# ML estimates for possibly hypothetical materials

With ML-r²SCAN+U, we obtain for Li2Cd(SO4)2 in P21/c a centroid of the phonon DOS of 486 cm⁻¹. With ML-HSEsol, we obtain for ZnHg2BSe4 in I-4 a predicted fundamental gap including spin–orbit effects of 0.32 eV. Calculations on Y3Si3Ge3N11 in Pm with ML-r²SCAN yield a largest shear piezoelectric strain coefficient of 13.0 pC/N. With ML-r²SCAN+rVV10 and r²SCAN, we obtain for Be3TaP3O in Pnma an average energy of the polar longitudinal-optic modes of 67.2 meV. Calculations on Ca2La2CoFeO8 in Pm with ML-r²SCAN+U yield a largest spin magnetic moment in an atom-centered sphere of 3.80 μB. With ML-HSE, we obtain for LaO2 in C2/c a predicted direct gap E_g^dir of 5.33 eV. With ML-r²SCAN, we obtain for Na3KTc2O6 in C2/m a net spin moment of 0.000 μ_B/atom. Calculations on Tl2PbPuS4 in P2/m with ML-r²SCAN yield a predicted direct gap E_g^dir of 0.45 eV. With ML-r²SCAN, we obtain for HfPa5C6 in C2/m a lowest of the three principal unscreened plasma energies of 4.05 eV. Calculations on LaAgCu2Ir2 in P-3m1 with ML-r²SCAN yield a reflectance at a wavelength of 450 nm of 55.6 %. With ML-r²SCAN, we obtain for DyIr3Be2 in P6/mmm a Fermi-surface rms average of v_F of 4.55 ×10⁵ m/s. Calculations on MgGe3Te4 in I-42m with ML-r²SCAN+rVV10 and r²SCAN yield a largest squared electromechanical coupling coefficient for thickness vibration of 1.83 %.